LuRh2 (100) (Fd-3m) covered by Pt (111) (Fm-3m)
functional: ML-r2SCAN+rVV10
remark: this method failed a lab check
ideal work of separation: 4.54 J m⁻²